# A fitted model's guesses (not simulated directly)

| formula | space group | method | estimated band gap [eV] |
|---|---|---|---|
| Sc$_{2}$As$_{9}$Rh$_{3}$F$_{51}$ | P$\bar{6}$m2 | ML-DFT (r2SCAN) | 0.06 |
| ZnSi$_{2}$ | Im$\bar{3}$m | ML-DFT (r2SCAN) | 0.00 |
| Ta$_{3}$Rh$_{3}$Sb$_{4}$ | I$\bar{4}$3d | ML-DFT (r2SCAN) | 0.69 |
| LiCaCuS$_{2}$ | Ccc2 | ML-DFT (r2SCAN) | 2.05 |